Formula  Symmetry  System  Method  Result
tetragonal W2FePd9  P4/mmm, no. 123  -  ML-r2SCAN  shear modulus μ 88 GPa
cubic magnesium nitrate  Pa-3, no. 205  T = 300 K  ML-r2SCAN  κL (isotopically pure) 1.67 W m⁻¹ K⁻¹
monoclinic La6Sb2AuS3  C2/m, no. 12  -  ML-r2SCAN+rVV10  shear modulus μ 33.7 GPa
orthorhombic Ca2PtAu  Amm2, no. 38  -  ML-r2SCAN  r2SCAN plasma frequency 4.40 eV